# ML estimates for possibly hypothetical materials

Cs2CrO2F4 in C2/m
functional: ML-r²SCAN shifted to the HSE06 gap with spin–orbit coupling
threshold energy for direct absorption of 1 per micrometer: 3.79 eV

KRbO in Fdd2
functional: ML-r²SCAN+rVV10 shifted to the HSE06 gap
threshold energy for direct absorption of 1 per micrometer: 3.02 eV

Ag2Y2O2SeS in P4mm
functional: ML-r²SCAN shifted to the HSE06 gap with spin–orbit coupling
threshold energy for direct absorption of 1 per micrometer: 2.03 eV

CdHfSiO5 in C2/c
functional: ML-r²SCAN shifted to the HSE06 gap with spin–orbit coupling
threshold energy for direct absorption of 1 per micrometer: 5.05 eV

SrYMgRuO6 in P2/c
functional: ML-r²SCAN shifted to the HSE06 gap
threshold energy for direct absorption of 1 per micrometer: 2.76 eV

NaZn2InS4 in Pc
functional: ML-r²SCAN+rVV10 shifted to the HSE06 gap
threshold energy for direct absorption of 1 per micrometer: 3.07 eV

KPb2InBr6 in R3
functional: ML-r²SCAN+rVV10 shifted to the HSE06 gap
threshold energy for direct absorption of 1 per micrometer: 3.16 eV

Ca2Bi2O5 in P2_1/c
functional: ML-r²SCAN shifted to the HSE06 gap
threshold energy for direct absorption of 1 per micrometer: 3.31 eV

Sr6Mg4BeH22 in P-1
functional: ML-r²SCAN shifted to the HSE06 gap
threshold energy for direct absorption of 1 per micrometer: 4.54 eV

CsCl2F in Pnma
functional: ML-r²SCAN shifted to the HSE06 gap
threshold energy for direct absorption of 1 per micrometer: 4.53 eV

MgZnNI in Pnma
functional: ML-r²SCAN shifted to the HSE06 gap
threshold energy for direct absorption of 1 per micrometer: 3.71 eV

Sr4GeTeBr2 in P2/m
functional: ML-r²SCAN+rVV10 shifted to the HSE06 gap
threshold energy for direct absorption of 1 per micrometer: 0.74 eV